ML-r2SCAN on a learned potential's paths predicts that Sr interstitial migration in monoclinic ordered Sr<sub>2</sub>ScTa<sub>0.6</sub>Nb<sub>0.4</sub>S<sub>6</sub> in P2<sub>1</sub>/c (ion charge: 1, path: the easiest) has a migration energy barrier of 1.0 eV.

ML-r2SCAN on a learned potential's paths predicts that Zn migration by the vacancy mechanism in Ca5Zn9Ga2Ge6Mo9 in Fd-3m (path: the easiest) has a migration energy barrier of 1.0 eV.

ML-r2SCAN on a learned potential's paths gives O vacancy diffusion in monoclinic Gd<sub>2</sub>O<sub>2</sub>Se (gadolinium oxyselenide) in Cc (ion charge: -2, path: the easiest) a migration energy barrier of 0.8 eV.

ML-r2SCAN+rVV10 on a learned potential's paths predicts that S vacancy diffusion in triclinic Mo<sub>2</sub>S<sub>5</sub> (dimolybdenum pentasulfide) in P1 (ion charge: -2, path: the easiest) has a migration energy barrier of 1.0 eV.